Estimates, from a fitted model

# ML-estimated compression modulus [GPa]; ML-estimated enthalpy of formation [eV per atom]; ML-estimated volume per atom [Å³ per atom]; ML-estimated thermal conductivity κ [W/(cm K)]
H$_2$S$_5$TiZn$_2$ is 31.0, -0.86, 19.25, 0.019
bismuth diselenide (BiSe$_2$) is 34.5, -0.26, 27.4, 0.011
Ba$_2$Co$_{0.75}$Be$_{0.25}$S$_3$ is 48.9, -1.83, 26.0, 0.011
BiKTe$_2$ is 28.4, -0.61, 36.3, 0.0078
HoTl2Cr2O7 is 162, -2.15, 12.03, 0.022
Mn$_2$Ru is 166, -0.10, 13.03, 0.18
GdIr$_4$Sn$_{12}$ is 104, -0.38, 22.4, 0.08
SeSn3I is 29.2, -0.31, 31.6, 0.014
TiC6 (R-3m) is 176, 0.01, 8.94, 0.48
Ga$_2$Ti is 108, -0.44, 15.83, 0.27
Ag$_3$Cl$_9$Lu$_2$ is 26.7, -1.73, 24.9, 0.0059
SrTe$_{0.9}$S$_{0.1}$ is 38.7, -2.00, 35.8, 0.033
iodine trifluoride (IF$_3$) is 13.5, -1.33, 17.30, 0.011
Dy2Pb2Se7 (Fd-3m) is 54, -1.12, 26.5, 0.0066
monoclinic Ag$_2$BrC$_2$LuO$_6$ (C2/c) is 61, -1.67, 14.02, 0.010
Nb$_{0.97}$Ta$_{0.03}$OF$_3$ is 31.9, -3.15, 13.91, 0.017
Ca$_6$Ga$_4$Ho$_2$O$_{21}$Ru$_3$ is 151, -2.63, 11.90, 0.023
Ba$_2$CaMg$_2$O$_8$Tl$_2$ is 103, -2.34, 14.53, 0.017
Sm2Cr (P6/mmm) is 44.3, 0.05, 26.4, 0.020
Al$_2$NiTe$_4$ is 31.4, -0.50, 27.6, 0.026
NaCl-type dysprosium monoselenide is 84, -2.08, 23.2, 0.21
tetragonal As$_3$Cs (I4/mcm) is 12.6, -0.31, 35.9, 0.010
Ti$_{0.2}$Ba$_{0.8}$Co$_2$Si is 80, -0.41, 17.84, 0.053
MnNiPt is 178, -0.33, 13.46, 0.52
garnet Fe$_5$O$_{12}$Tm$_3$ is 163, -2.60, 11.63, 0.055
Ga$_8$O$_3$ is 75, -0.86, 16.27, 0.15
B$_3$Cd$_3$O$_9$Sc is 130, -2.40, 11.28, 0.034
Bi6MoO12 is 64, -1.41, 15.60, 0.010
BaC is 23.1, -0.17, 29.6, 0.025
Ho4CdS7 is 77, -2.06, 23.5, 0.018
Eu$_7$Ni$_3$ is 23.6, -0.18, 31.5, 0.018
Mn$_2$Si$_4$Ta is 182, -0.37, 13.06, 0.09